Machine-learning estimates, not calculations

- cubic Y$_2$O$_3$ in Ia$\bar{3}$, cubic, tantalum-cobalt pair (Ta$_{\mathrm{Y}}$–Co$_{\mathrm{i}}$): estimated HSE (remark: shallow levels aren't counted) transition level ε(+3/+2) measured from the VBM 3.65 eV
- diamond cubic Si in Fd-3m, Au on Si's site next to Au on Si's site: ML-estimated HSE (remark: shallow levels aren't counted) transition level ε(−1/−2) measured from the VBM 0.98 eV
- zinc-blende ZnS, nickel–vacancy pair moving on the zinc sublattice, q = -3: ML-estimated r²SCAN migration barrier 1.24 eV
- wurtzite AlN, beryllium-scandium pair (Be$_{\mathrm{Al}}$–Sc$_{\mathrm{Al}}$): ML-HSE E$_b$ (neutral pair from neutral constituents, isolated defects minus complex) 0.12 eV
- bixbyite In$_2$O$_3$ in Ia$\bar{3}$, cubic, tantalum-fluorine pair (Ta$_{\mathrm{In}}$–F$_{\mathrm{i}}$): surrogate HSE E$_b$ (Ta$_{\mathrm{In}}^{••}$ + F$_{\mathrm{i}}$′ -> (Ta$_{\mathrm{In}}$–F$_{\mathrm{i}}$)$^{•}$, isolated defects minus complex) 0.99 eV
- rutile TiO$_2$, iron interstitial migration, q = +2: ML-predicted HSE migration barrier 1.22 eV
- tetragonal ZrO$_2$, hafnium–vacancy pair moving on the zirconium sublattice, q = -4: estimated HSE migration barrier 3.26 eV
- α-quartz SiO2 in P3221, F on O's site next to Li on Si's site: ML-estimated HSE (remark: shallow levels aren't counted) transition level ε(−1/−2) measured from the VBM 3.66 eV